Compound  Symmetry  Functional  Result
IrCoPd$_{2}$  P4/mmm, No. 123  ML-r2SCAN meta-GGA  Young's modulus E 248 GPa
Cu3Ag2Al8  Cmmm  ML-r2SCAN meta-GGA  volume-normalized absorption cross section of a small nanosphere in water (700–1350 nm) 6.14 μm²/μm³